- (100)-oriented Hf2Ta3C5 surface (C2/m): ML-r²SCAN E_surf 1.89 J m-2
- Cu10Te12Pt8O5 (I4/mmm): ML-r2SCAN+rVV10 K0 87 GPa
- YTa3Si3N8 (Cm): ML-r²SCAN (remark: without LO-TO splitting) highest phonon wavenumber at q = 0 (without LO–TO splitting) 893 1/cm
- Hf4CoPbC4 (Pmmn), C diffusion via vacancies, path: the easiest: ML-r2SCAN on a learned potential's paths E_mig 3.14 eV
- Ti3O3N2 (Cmcm): ML-GW (G0W0 from r2SCAN) estimated bandgap 2.78 eV
- P63/mmc CuScO2(10-10)/R-3c Al2O3(01-12) interface: ML-r2SCAN+rVV10 (remark: this method failed a lab check) interfacial work of separation 1.28 J m-2
- Fm-3m BaO(100) deposited on Pnma YScO3(100), coincidence cell 2: ML-r2SCAN+rVV10 with HSE06 band edges valence band offset Ev(BaO) − Ev(YScO3) 1.37 eV
- monolayer BiOI on a NiSi2(111) electrode: ML-r2SCAN+rVV10 with HSE06 band edges (remark: this method failed a lab check) n-SBH -0.25 eV